Crystal, Space group, System, Theory, Result
Np2Se2S, R3m, T/K = 300, ML-r2SCAN+rVV10, percentage share of four-phonon interactions in the scattering of heat-conducting phonons 7.6
Hf4Sn2CSe, P-3m1, -, ML-r2SCAN, reflectance at the dip 44.7 %